Surrogate-model predictions

Within ML-estimated HSE06, the nearest-neighbour configuration of the O-on-Si substitution and one B atom in place of a host C atom in 4H-SiC (remark: shallow levels aren't counted) is found to have a transition level above valence band (+1/0) of 1.4 eV.